At the ML-r2SCAN+rVV10 level, Al3Sc(111) on top of TaN(110) (rock salt structure) (remark: this method failed a lab check) shows a work of adhesion (at most twice the metal's surface energy) of 3.05 J/m².
According to ML-r2SCAN+rVV10, Fe(110) on top of YSi(111) (CrB structure) (remark: this method failed a lab check) has a work of adhesion (at most twice the metal's surface energy) of 3.14 J/m².